According to ML-r2SCAN with HSE06 band edges, a La-on-Cu antisite (La_Cu) in LaCu₃O₆ (P31m, no. 157) (remark: further charges may be stable) has a transition level above valence band (0/-1) of 1.6 eV.

According to ML-r²SCAN, a TcVGe(1 0 3) slab (I4/mmm, no. 139) has a surface energy of 2.1 J/m2.